Machine-learning estimates, not calculations

Calculations on an yttrium dopant on a hafnium site neighboring interstitial vanadium in o-hafnium dioxide (space group Pca2₁, No. 29) with surrogate hybrid DFT (HSE06) (remark: shallow levels aren't counted) yield a charge-state transition level (3-/4-) referenced to the VBM of 5.88 eV.

Calculations on a hafnium dopant on a zinc site neighboring a rhenium dopant on a zinc site (Hf_Zn–Re_Zn) in InGaZnO₄ (indium gallium zinc oxide) (space group P2/m, No. 10) (an ordered alloy) with ML-hybrid DFT (HSE06) (remark: shallow levels aren't counted) yield a charge-state transition level (6+/5+) referenced to the VBM of 0.6 eV.